Estimated by a model fitted to DFT

the orthorhombic SrZrO3(010)/trigonal SrMg2Bi2(0001) interface was studied in surrogate r²SCAN+rVV10, where its work of separation equals 1.21 J/m².

Within surrogate r²SCAN+rVV10, the tetragonal PdHg(110)/trigonal Te(10-10) interface (remark: this method failed a lab check: work of separation) is found to have a work of separation of 1.01 J/m².

Within surrogate r²SCAN+rVV10, the cubic Sr3SnO(100)/cubic LuRh2(100) interface is found to have a work of separation of 2.66 J/m².

Within surrogate r²SCAN+rVV10, the cubic NbN(100)/monoclinic InNbO4(010) interface (remark: this method failed a lab check: work of separation) is found to have a work of separation of 1.72 J/m².

Within surrogate r²SCAN+rVV10, the orthorhombic Mg2SiO4(100)/orthorhombic TlF3(010) interface is found to have a work of separation of 1.27 J/m².

the cubic Al(100)/cubic Ta3Al2C(110) interface was studied in surrogate r²SCAN+rVV10, where its work of separation equals 3.3 J/m².

a Sr(001) coating on TiSi2(111) (C54 type) was studied in surrogate r²SCAN+rVV10 (remark: this method has passed no lab check, and failed one on pairs that react), where its work of separation equals 1.57 J/m².

the cubic TaC(100)/tetragonal CoSn2(100) interface was studied in surrogate r²SCAN+rVV10, where its work of separation equals 1.32 J/m².

Within surrogate r²SCAN+rVV10, the hexagonal Zr2InN(0001)/hexagonal Ru(0001) interface is found to have a work of separation of 5.17 J/m².

Within surrogate r²SCAN+rVV10, the cubic RbCl(100)/cubic BaS(100) interface is found to have a work of separation of 0.57 J/m².

Within surrogate r²SCAN+rVV10, the hexagonal Ti2AlN(0001)/orthorhombic BiTi8O7(010) interface is found to have a work of separation of 3.34 J/m².

the cubic Cu3Au(100)/monoclinic As2Te3(201) interface was studied in surrogate r²SCAN+rVV10 (remark: this method failed a lab check: work of separation), where its work of separation equals 1.51 J/m².